Estimated by a model fitted to DFT

With estimated r2SCAN+rVV10, we obtain for hexagonal Mo2GaC(0001)/monoclinic Ir4Si5(001) a work of separation W_sep of 4.57 J/m².